Machine-learning estimates, not calculations

ML-estimated HSE06 predicts that the Cl_Si-O_i complex in 4H-SiC (remark: shallow levels aren't counted) has a (+1/0) level measured from the valence band maximum of 2.26 eV.
ML-predicted HSE06 predicts that Mn on the Ga site beside Hf replacing a Ga atom in wurtzite GaN in P63mc has a binding energy (positive if they attract) (Hf_Ga(+1) + Mn_Ga(0) → Hf_Ga–Mn_Ga(+1)) of 0.22 eV.
surrogate HSE06 gives the nearest-neighbour pair of interstitial C and substitutional Cl on the O site in bixbyite In2O3 in Ia-3 a complex binding energy for total charge +5 of -1.52 eV.
surrogate HSE06 predicts that I on Ge's site next to a vacancy of Si in SiGe, ordered as zinc blende (the real alloy is random) has a binding energy (positive if they attract) (between neutral defects) of 3.96 eV.
estimated HSE06 predicts that C on O's site next to Fe on Al's site in α-Al2O3 (remark: shallow levels aren't counted) has a transition level for -2/-3 relative to the VBM of 5.89 eV.
ML-HSE06 gives the Ta_Zr-W_Zr pair in monoclinic ZrO2 in P21/c (remark: shallow levels aren't counted) a transition level above valence band (+3/+2) of 2.82 eV.
estimated HSE06 predicts that an In_Mo substitution beside Ba in place of one Mo atom in 2H-MoS2 (remark: shallow levels aren't counted) has a ε(0/-1) − E_V of 0.22 eV.
estimated HSE06 predicts that Ag replacing a Hf atom next to substitutional Li on the Hf sublattice in polar orthorhombic HfO2 (remark: shallow levels aren't counted) has a -2/-3 charge-state transition energy above the VBM of 1.86 eV.
ML-estimated HSE06 predicts that a vacancy on the germanium site beside copper substituting for germanium in quartz-type GeO2 has an energy lowering upon pairing, Cu_Ge(-1) + v_Ge(-2) → Cu_Ge–v_Ge(-3) of 1.11 eV.
ML-predicted HSE06 predicts that vacancy-mediated Mo_Zn (V_Zn partner), q = -3 in zinc-blende ZnTe has an energy barrier for diffusion (excluding formation) of 1.43 eV.
ML-predicted HSE06 gives molybdenum in place of one gallium atom next to a gallium interstitial in β-Ga2O3 (remark: shallow levels aren't counted) a +2/+1 ionization level above the VBM of 3.64 eV.
surrogate HSE06 gives S on O's site next to interstitial O in HfZrO4 in Pc (an ordered alloy) (remark: shallow levels aren't counted) a location of ε(0/-2) above the valence band edge of 2.88 eV.